In place of calculations or measurements, all entries below give a machine-learned model's estimate of what the named method would yield. Some random noise has been added.

If ML-predicted HSE06 is used for the Sn<sub>Ge</sub>-Cd<sub>Si</sub> associate in zinc blende SiGe (an ordered alloy), the resulting binding energy (positive if they attract) (between neutral defects) is 0.5 eV.
The capture energy (drop in energy on adding one neutral interstitial to the neutral cluster) for Si (silicon) containing the Zn interstitial attached to a complex of one vacancy and three Se on adjoining lattice sites, according to ML-predicted HSE06, is 2.67 eV.
Note on gold incorporated on the aluminum sublattice neighboring antimony incorporated on the arsenic sublattice (AuAl–SbAs) in B3 aluminum arsenide: binding energy of the complex for neutral defects (positive means attraction) with ML-predicted HSE06 is 0.7 eV.
Based on ML-predicted HSE06, the binding energy (positive if they attract) (between neutral defects) for a pair made of N in an interstitial position and a Cr substitutional in cubic diamond (C) is estimated at 3.03 eV.
